## CaCuSbSe₃ (P2₁/m, No. 11), substitutional hafnium on the antimony site (Hf_Sb)
an ML model of the study of a defect (r2SCAN, against HSE06's band edges) results
remark: further charges may be stable
defect formation enthalpy at mid-gap E_F under the growth conditions most favourable to the defect: 1.01 eV